Estimates for ideal, clean interfaces

* film of rhombohedral KYS2 (10-14) on tetragonal BaTiO3 (110): ML-r²SCAN+rVV10 work of separation W_sep 1.12 J/m2